Estimates, from a fitted model

For each compound: ML-estimated band gap [eV]; ML-estimated average atomic volume [Å³ per atom]; ML-estimated polycrystalline bulk modulus [GPa]; ML-estimated formation energy [eV per atom]; ML-estimated elastic modulus [gigapascals]
SbTeCo, 0.26, 20.6, 99, -0.26, 160
ZnAgAs, 0.43, 18.55, 75, -0.13, 77
CdHN, 2.0, 12.44, 58, 0.05, 70
N2H5Cl0.2Br0.8, 5.2, 10.15, 16.7, -0.31, 24
RuGe₄P₄, 1.5, 17.85, 105, -0.33, 170
P1.9Ta0.1Se3, 2.0, 26.0, 16.7, -0.18, 26
Na2In2SnS6, 2.6, 25.5, 24.0, -0.9, 30
Pr1.8Nd0.2VCoO6, 0.59, 12.06, 156, -3.0, 160
KGa2SbS5, 2.7, 25.0, 24.6, -0.9, 36
Ca3Zr2(GeO4)3, 4.8, 12.72, 128, -3.0, 160
CuIn₀.₉Ga₀.₁S₂, 1.5, 21.0, 68, -0.63, 71
KH2Cl3, 8.1, 22.3, 12.5, -1.3, 17
ZnAs₂S₄, 2.2, 22.7, 20.4, -0.38, 34
HgSnAg₂S₄, 1.4, 24.3, 49.3, -0.30, 40
Cs₂Zn₀.₈₅Cd₀.₁₅Ge₃Se₈, 2.3, 30.9, 18.7, -0.74, 27
Ti0.99V0.01O2, 3.2, 10.67, 211, -3.3, 270
tetragonal Tm₀.₉In₀.₁AgS₂ (#122), 2.3, 21.7, 66, -1.4, 62
Zr₀.₉Ti₀.₁S₃, 1.8, 20.4, 45.2, -1.6, 64
Hg₆Rb₂S₇, 1.6, 26.5, 36.7, -0.52, 36
tetragonal K₂TiCu₁.₉Ag₀.₁S₄ (#132), 2.1, 22.0, 35.6, -1.2, 50
trigonal In₃₂Ni₆S₂₁ (#157), 1.1, 22.3, 52, -0.51, 62
Zn₀.₇Cd₂.₃P₂, 0.8, 21.8, 65, -0.25, 68
Na5S7AgSn2, 2.5, 24.3, 26.4, -0.9, 30
FeV(TeO4)2, 2.1, 13.17, 63, -1.6, 90